Machine-learning estimates, not calculations

Zn(Ga)–Ag(Ga) in gallium nitride GaN was studied in estimated HSE06, where its binding energy (> 0 is attractive) for Ag(Ga) (q = +1) + Zn(Ga) (q = 0) -> (Ag(Ga)–Zn(Ga)) (q = +1) equals 0.49 eV.
Si on O's site next to a vacancy of Hf in HfO2 (space group Pca21) was studied in ML-predicted HSE06, where its binding energy (> 0 is attractive) for Si(O) (q = +6) + V(Hf) (q = -4) -> (Si(O)–V(Hf)) (q = +2) equals 6.48 eV.
O(i)–Sc(Zr) in m-O2Zr was studied in ML-HSE06, where its binding energy (> 0 is attractive) for Sc(Zr) (q = -1) + O(i) (q = +1) -> (Sc(Zr)–O(i)) (q = 0) equals 0.54 eV.
K on C's site next to Mg on Si's site in 4H-SiC (space group P63mc) was studied in surrogate HSE06, where its binding energy (> 0 is attractive) for K(C) (q = +2) + Mg(Si) (q = -1) -> (K(C)–Mg(Si)) (q = +1) equals 3.62 eV.
Within ML-HSE06, Zr(O)–Se(O) in ordered Hf0.5Zr0.5O2 (space group Pc, #7) (an ordered alloy) is found to have a binding energy (> 0 is attractive) for Se(O) (q = 0) + Zr(O) (q = +2) -> (Se(O)–Zr(O)) (q = +2) of 1.16 eV.